At the ML-r2SCAN+rVV10 level, a TiC(100) (Fm-3m)/TiAl(101) (P4/mmm) junction (remark: this method failed a lab check) shows a work of separation per unit area of 3.22 J/m^2. At the ML-r2SCAN+rVV10 level, a Pt(111) (Fm-3m)/ThSe(100) (Fm-3m) junction (remark: this method failed a lab check) shows a work of separation per unit area of 3.73 J/m^2. According to ML-r2SCAN+rVV10, a TaO2(100) (P42/mnm)/BaF2(110) (Fm-3m) junction (remark: this method failed a lab check) has a work of separation per unit area of 0.77 J/m^2. At the ML-r2SCAN+rVV10 level, P42/n Nb3Si(100) on P21/c Ba2TiO4(10-1) (remark: this method failed a lab check) shows a work of separation per unit area of 1.74 J/m^2. According to ML-r2SCAN+rVV10, an AgAlSe2(101) (I-42d)/In2Si2O7(110) (C2/m) junction (remark: this method failed a lab check) has a work of separation per unit area of 0.98 J/m^2. At the ML-r2SCAN+rVV10 level, a Bi2S3(100) (Pnma)/Bi2Sn2O7(110) (Fd-3m) junction (remark: this method failed a lab check) shows a work of separation per unit area of 0.45 J/m^2. At the ML-r2SCAN+rVV10 level, a Co2FeSi(110) (Fm-3m)/ScNiSb(110) (F-43m) junction (remark: this method failed a lab check) shows a work of separation per unit area of 3.09 J/m^2. According to ML-r2SCAN+rVV10, a Na(110) (Im-3m)/In2S3(001) (I41/amd) junction, fit 2 (remark: this method failed a lab check) has a work of separation per unit area of 1.21 J/m^2. At the ML-r2SCAN+rVV10 level, a FePt(001) (P4/mmm)/GeSe(100) (Pnma) junction (remark: this method failed a lab check) shows a work of separation per unit area of 2.05 J/m^2. According to ML-r2SCAN+rVV10, an YH2(111) (Fm-3m)/NiAl(110) (Pm-3m) junction (remark: this method failed a lab check) has a work of separation per unit area of 2.01 J/m^2. According to ML-r2SCAN+rVV10, a CdS(10-10) (P63mc)/B(11-20) (R-3m) junction, fit 2 (remark: this method failed a lab check) has a work of separation per unit area of 1.61 J/m^2. At the ML-r2SCAN+rVV10 level, a Ba3P4(110) (Fdd2)/MoO3(100) (Pnma) junction (remark: this method failed a lab check) shows a work of separation per unit area of 1.15 J/m^2.